Estimates, from a fitted model

ML-estimated energy gap [electron-volts]:
Ba2InGaS5 (barium indium gallium sulfide): 3.06
Ti2H6O: 1.85
SiSbTe2: 0.65
ZnH2C2I0.02Br0.98N3: 4.45
Cu3PS0.28Se3.72 (Pmn21): 1.42
Pb0.6In0.4Te0.5Se0.35S0.15: 0.72
KGa2AgSe4 (potassium gallium silver selenide): 1.93
Be3P2: 1.56